Estimates, from a fitted model

For each compound: ML-estimated lattice constant c [ångströms]; ML-estimated thermal conductivity [W/mK]; ML-estimated formation enthalpy [eV/atom]
CuAs3S2 (P-4m2) is 9.69 2.72 -0.19
Cs2Zr3OF12 (R-3m) is 19.00 1.12 -3.84
MnAs3H4O6N (R3) is 10.07 1.47 -1.13
RbHS (rubidium hydrosulfide) (I4/m) is 6.83 1.51 -0.90
ZrAg2P2 (P-3m1) is 7.49 10.8 -0.57
InSbF6 (R-3) is 10.06 1.21 -2.39
Mg3Sc2 (P4/mbm) is 9.14 22.5 -0.12
RbPbF3 (R3c) is 11.96 0.82 -2.59
TlAgS2 (I-4m2) is 12.13 1.08 -0.19
Zr2NiH5 (P4/ncc) is 6.06 19.1 -0.51
LaCl2 (lanthanum dichloride) (P63/mmc) is 13.01 2.39 -2.45
NaMn0.036Ni0.414Al0.05Zn0.5O2 (R-3m) is 15.52 3.77 -1.63
SrAu1.6Ge2.4 (I4/mmm) is 9.89 18.8 -0.44
Ba0.49K0.51O2 (I4/mmm) is 8.58 1.67 -1.62
Ce0.4La0.6CrGe3 (P63/mmc) is 6.48 1.99 -0.53
KAgS (I-4m2) is 7.82 1.11 -0.78